Values estimated by a neural network for materials that may not exist:

formula; functional; remark; ideal work of separation (W_sep) [J/m²]
P63/mmc Hf(10-11) on Cc Cu2GeSe3(010); ML-r2SCAN+rVV10; this method failed a lab check; 3.12
Fm-3m Ag(100) on I41/amd CaCrO4(110), fit 3; ML-r2SCAN+rVV10; this method failed a lab check; 0.71
GeF2(100)/SnO2(100); ML-r2SCAN+rVV10; this method failed a lab check; 0.77
SnF4(001)/NiO(100); ML-r2SCAN+rVV10; this method failed a lab check; 0.49